## Zr2Nb3C3 (P6222), (11-21) surface
ML-DFT (r2SCAN) results
workfunction: 3.7 eV

## Ir3FeZr2 (P63/mmc), (10-10) surface
ML-DFT (r2SCAN) results
workfunction: 4.0 eV

## Cu8YLi3 (R-3m), (02-21) surface
ML-DFT (r2SCAN) results
workfunction: 3.5 eV

## Pd5InAl2 (I4/mmm), (110) surface
ML-DFT (r2SCAN) results
workfunction: 4.7 eV